Machine-learning estimates, not calculations

Task: estimate the surrogate r2SCAN+rVV10 result for Pnma NiSi(001) on F-43m LiZnN(110) (remark: this method failed a lab check: work of separation).
Answer: work of separation 3.34 J m⁻²

Q: What does surrogate r2SCAN+rVV10 give for CuBr(110) covered by Bi₂SiO₅(100)?
A: The work of separation is 0.77 J m⁻².

Q: What does surrogate r2SCAN+rVV10 give for Ga(010) on an antifluorite-structured Li₂O(110) substrate (remark: this method failed a lab check: a work of adhesion's change between two substrates)?
A: The work of separation is 0.87 J m⁻².

Q: What does surrogate r2SCAN+rVV10 give for Sr(111) on an YB-terminated aluminium diboride-structured YB₂(11−21) substrate (remark: this method has passed no lab check, and failed one on pairs that react)?
A: The work of separation is 1.64 J m⁻².

Task: estimate the surrogate r2SCAN+rVV10 result for LaBi(100) covered by SrNb₄O₆(001).
Answer: work of separation 0.82 J m⁻²

Q: What does surrogate r2SCAN+rVV10 give for Li(100) covered by Ti₂O(10-10)?
A: The work of separation is 1.91 J m⁻².

Q: What does surrogate r2SCAN+rVV10 give for Fm-3m VN(100) on Pa-3 RuS2(100) (remark: this method failed a lab check: work of separation)?
A: The work of separation is 1.34 J m⁻².

Task: estimate the surrogate r2SCAN+rVV10 result for Ba₂In₂O₅(100) covered by Cd(10-11) (remark: this method failed a lab check: work of separation).
Answer: work of separation 2.08 J m⁻²

Q: What does surrogate r2SCAN+rVV10 give for Ni₃Ge(100) covered by TiRe(100)?
A: The work of separation is 5.43 J m⁻².

Q: What does surrogate r2SCAN+rVV10 give for Ge₂As₂Te₅(0001) covered by Ni₃Sn₄(100) (remark: this method failed a lab check: work of separation)?
A: The work of separation is 1.24 J m⁻².

Task: estimate the surrogate r2SCAN+rVV10 result for TaSb₂(10-1) covered by Mo₂B(101).
Answer: work of separation 2.7 J m⁻²

Q: What does surrogate r2SCAN+rVV10 give for Rb₂PtCl₆(110) covered by Ag₃PS₄(100)?
A: The work of separation is 0.3 J m⁻².

Q: What does surrogate r2SCAN+rVV10 give for Al(111) on a baryte-structured BaSO₄(100) substrate (remark: this method failed a lab check: a work of adhesion's change between two substrates)?
A: The work of separation is 0.62 J m⁻².

Q: What does surrogate r2SCAN+rVV10 give for ScGe(001) covered by V₂AlC(0001)?
A: The work of separation is 3.38 J m⁻².

Q: What does surrogate r2SCAN+rVV10 give for LaMg₃(111) covered by ZrN(100)?
A: The work of separation is 1.63 J m⁻².

Q: What does surrogate r2SCAN+rVV10 give for TaO₂(101) covered by Cu₂SnTe₃(121)?
A: The work of separation is 1.17 J m⁻².